Predictions of a model fitted to DFT for real and hypothetical materials (not simulated directly):

ML-PBEsol + SOC run on Pt2Ge (space group I4/mmm, No. 139) finished: electrical resistivity at 300 K = 6.2 uOhm cm
ML-r2SCAN run on Li2CdSiTeSe3 (space group Cm, No. 8) finished: conduction-band effective mass = 0.28 m_e
ML-HSE06 run on amorphous Mg-Si-Ti-O (cation ratio Mg:Si:Ti = 53:29:18) (remark: a learned potential made the glass) finished: predicted electronic band gap taking tail states into account = 4.61 eV
ML-r²SCAN+rVV10 run on Y2S3 (yttrium(III) sulfide) (space group R-3m, No. 166), neutral V_{S} defect, S-rich limit finished: ΔEf = 4.70 eV
ML-r2SCAN run on LaNi2Te2 (space group I4/mmm, No. 139) finished: electrical resistivity at 300 K = 78 uOhm cm
ML-r2SCAN run on amorphous tungsten-titanium-boron (61 at.% W, 4 at.% Ti and 35 at.% B) (remark: a learned potential made the glass) finished: density ρ = 15.63 g/cc
ML-HSE06 + SOC run on interface of Al0.5625In0.4375As with Al0.3125In0.6875P on In0.25Ga0.75As(001) (remark: this method failed a lab check) finished: Ec(In0.6875Al0.3125P) - Ec(In0.4375Al0.5625As) = 0.09 eV
ML-DD-RSH-CAM run on ZnAl2GeN4 (space group I-42m), C on Al's site (remark: further charges may be stable) finished: (0/+) donor level above the valence band = 4.23 eV
ML-r2SCAN run on HfSc7Mn2H20 (space group C2/c, No. 15) finished: formation energy from the elements = -0.56 eV/atom
an ML model of a learned potential run on amorphous S24Sb5Se71 finished: density ρ = 3.75 g/cc
ML-r²SCAN+rVV10 with HSE06 band edges run on Pmn21 Cu2CdSiSe4(010) on P-3m1 CaZn2P2(0001) finished: Ev(Cu2CdSiSe4) - Ev(CaZn2P2) = -0.80 eV
ML-r²SCAN with HSE06 band edges run on NiSi2 on diamond(110) (remark: this method failed a lab check) finished: φBn = 4.40 eV